Machine-learning estimates, not calculations

{"formula": "tetragonal Hf2Ge(101)/triclinic HfZrO4(001) [baddeleyite (001)] interface", "xc": "ML-predicted r2SCAN+rVV10", "remark": "this method failed a lab check: work of separation", "interface separation energy [J/m^2]": 2.1}
{"formula": "marcasite-type CuSe2(101)/body-centered tetragonal In(101) interface", "xc": "ML-predicted r2SCAN+rVV10", "interface separation energy [J/m^2]": 0.94}